RbLuS2(0001) deposited on BaMoO4(101) by ML-r2SCAN+rVV10 -> interface dipole potential -1.53 eV
rhombohedral GeTe(11-20) deposited on trigonal Si3N4(10-10) by ML-r2SCAN+rVV10 -> interface dipole potential -0.14 eV
Sr2ZnN2(001) deposited on Rb2TeCl6(111), lattice match 2 by ML-r2SCAN+rVV10 -> interface dipole potential -2.13 eV
Au(110) deposited on cubic CdSe(110) by ML-r2SCAN+rVV10 -> interface dipole potential 0.10 eV
Pnma Ru4Si3(001) on C2/m Ga2O3(100) by ML-r2SCAN+rVV10 -> interface dipole potential 0.39 eV
SrTl(110) deposited on LaGaO3(110) by ML-r2SCAN+rVV10 -> interface dipole potential -0.16 eV
Ag2BaS2(10-11) deposited on trigonal La2O3(01-11), lattice match 3 by ML-r2SCAN+rVV10 -> interface dipole potential 0.28 eV
Pnma Sb2S3(100) on Fm-3m CaTe(100) by ML-r2SCAN+rVV10 -> interface dipole potential 0.01 eV
Zr2InN(0001) deposited on cubic PbTiO3(100) by ML-r2SCAN+rVV10 -> interface dipole potential 0.94 eV
I4/mmm Bi2O2Se(101) on Fm-3m YN(100) by ML-r2SCAN+rVV10 -> interface dipole potential 0.27 eV
Ni(100) deposited on SrWO4(001) by ML-r2SCAN+rVV10 -> interface dipole potential 1.22 eV
BaSrTi2O6(100) [perovskite (110)] deposited on AlGaN2(100) [wurtzite (11-20)] by ML-r2SCAN+rVV10 -> interface dipole potential -1.03 eV
As2Te3(001) deposited on RbLaO2(0001) by ML-r2SCAN+rVV10 -> interface dipole potential 2.70 eV
I4/mcm Ba3SiO5(110) on Fm-3m Mg2Sn(111) by ML-r2SCAN+rVV10 -> interface dipole potential -2.26 eV
PaOBr3(001) deposited on SnZrO3(100) (P4mm) by ML-r2SCAN+rVV10 -> interface dipole potential 0.46 eV
PtAs2(110) deposited on AlInN2(100) [wurtzite (11-20)] by ML-r2SCAN+rVV10 -> interface dipole potential 0.66 eV